In place of calculations or measurements, all entries below give a machine-learned model's estimate of what the named method would yield. Some random noise has been added.

The pairing energy (isolated neutral defects minus neutral pair, positive if bound) that surrogate HSE06 assigns to a defect pair in Si (Fd-3m) with Sn on the Si sublattice next to one Ga atom in place of a host Si atom is 0.4 eV.
At the surrogate HSE06 level, the neutral-pair binding energy (positive when the pair is more stable than its separate neutral parts) for interstitial B and an extra Au atom between lattice sites in adjacent positions in the SiGe lattice is 1.9 eV.
What does surrogate HSE06 give for the binding energy (neutral pair relative to its separate neutral parts, positive if bound) of an extra Co atom between lattice sites as a nearest neighbour of substitutional Te on the Ge site in Ge? 0.8 eV.
The table lists the surrogate HSE06 defect-pair binding energy (all species neutral, positive for attraction) for interstitial Fe directly beside W on the Ge sublattice in SiGe as 1.9 eV.
If you need the pair binding strength (energy by which the neutral pair lies below its separate neutral constituents) for a single Na atom replacing Ge next to Br on the Ge sublattice in SiGe, surrogate HSE06 gives 3.3 eV.
Estimated defect-pair binding energy for Si (Fd-3m) with one Cl atom in place of a host Si atom sitting right next to a single Ge atom replacing Si (remark: all defects neutral) (surrogate HSE06): 0.0 eV.
With surrogate HSE06, the binding energy for the first-neighbour pair formed by substitutional W and an interstitial Nb atom in germanium (remark: all defects neutral) is 2.18 eV.
Surrogate HSE06 puts the neutral binding energy (referenced to the two isolated neutral defects, positive if pairing is favoured) for Hf substituting for Si in the first coordination shell of Sn substituting for Si in SiGe, ordered as zinc blende (the real alloy is random) at 0.46 eV.
For substitutional Nb on the Ge site in the first coordination shell of substitutional Zr on the Ge site in germanium, the surrogate HSE06 neutral-state binding energy is about 2.1 eV.
